Estimated by a model fitted to DFT

{"compound": "Sc3InN(100)/Ni3C(10-14) junction", "method": "surrogate r²SCAN+rVV10", "work of interfacial separation [J m-2]": 3.73}
{"compound": "Ti(10-11)/Ti5Si3(10-10) junction", "method": "surrogate r²SCAN+rVV10", "work of interfacial separation [J m-2]": 4.16}
{"compound": "Pm-3m TaIr3(111) on P4/mmm CoPt(101)", "method": "surrogate r²SCAN+rVV10", "work of interfacial separation [J m-2]": 4.96}
{"compound": "TiSe2(0001)/In(101) junction", "method": "surrogate r²SCAN+rVV10", "work of interfacial separation [J m-2]": 0.62}
{"compound": "Bi2Ru2O7(100)/TiGa3(001) junction", "method": "surrogate r²SCAN+rVV10", "work of interfacial separation [J m-2]": 2.57}
{"compound": "TaRu(101)/Bi2Te2Se(0001) junction", "method": "surrogate r²SCAN+rVV10", "remark": "this method failed a lab check: work of separation", "work of interfacial separation [J m-2]": 1.51}
{"compound": "Tc(10-10)/ErMg(100) junction", "method": "surrogate r²SCAN+rVV10", "work of interfacial separation [J m-2]": 3.42}
{"compound": "BaSe(100)/PrBr3(11-20) junction", "method": "surrogate r²SCAN+rVV10", "work of interfacial separation [J m-2]": 0.21}
{"compound": "Zr(0001) on C(110) (diamond structure)", "method": "surrogate r²SCAN+rVV10", "remark": "this method failed its lab check", "work of separation (WoS) [J m-2]": 5.66}
{"compound": "ScPt3(111)/VIr3(111) junction", "method": "surrogate r²SCAN+rVV10", "work of interfacial separation [J m-2]": 5.18}
{"compound": "MoB2(10-14)/Gd2BiO2(103) junction", "method": "surrogate r²SCAN+rVV10", "work of interfacial separation [J m-2]": 1.77}
{"compound": "IrSi(010)/Ti2GaN(0001) junction", "method": "surrogate r²SCAN+rVV10", "work of interfacial separation [J m-2]": 4.97}